Calculated results with some random noise added

approximate HSE06 predicts that diffusion of interstitial titanium in zinc-blende BN (charge state +2) has a 3D migration barrier of 1.39 eV.